None of the values below was calculated or measured; each is a machine-learned estimate of what the named method would yield. Some random noise has been added.

For the Pd-Sc pair (Pd_i–Sc_Si) in zinc-blende Si0.5Ge0.5 (ordered alloy), the binding energy (positive if they attract) (between neutral defects) expected from ML-HSE06 is 1.9 eV.
The ML-r²SCAN number for the interface segregation energy of an interface between La and Si(111) containing the Ni_i defect (remark: an idealized interface) is -1.3 eV.
Note on Ta(110) on tetragonal zirconia-structured ZrO2(101) with a sheet density of 7.3e14 O atoms per cm² trapped beneath the film (remark: this method failed a lab check: a work of adhesion's change between two substrates): relaxed work of separation (impurity left on the energetically preferred surface) with ML-r2SCAN+rVV10 is 1.61 J/m2.
ML-HSE06 predicts the binding energy (positive if they attract) (between neutral defects) for the B-Pd pair (B_i–Pd_i) in θ-aluminium oxide (C2/m) to be 2.5 eV.
For the total cluster binding energy for a vacant site bordered by one Ga and two As in substitutional positions in diamond-cubic Ge (Fd-3m) (remark: all defects neutral), the ML-HSE06 value is 3.23 eV.
The work of separation for the Cu(111)/B-terminated TaB2(0001) stack with Cr at a coverage of 0.62 ML between the layers (remark: this method has passed no lab check, and failed one on pairs that react), according to ML-r2SCAN+rVV10, is 3.9 J/m2.
For Ag(111) on SnO2(100) with 4.0e14 atoms/cm² of F where the two meet (remark: not checked against measurements), ML-r²SCAN gives the relaxed work of adhesion as 1.4 J/m2.
For TiN(001) deposited over 6.3 B atoms per square nanometre on ThO2(111) (remark: not checked against measurements), ML-r²SCAN gives the relaxed adhesion energy (work per area to split the interface, minimized over which surface keeps the impurity) as 0.75 J/m2.
Evaluating the association energy (neutral defects, > 0 is attractive) for the complex formed by a C interstitial defect and a Mn interstitial defect in calcium fluoride (CaF2) (No. 225) with ML-HSE06 gives about 6.4 eV.
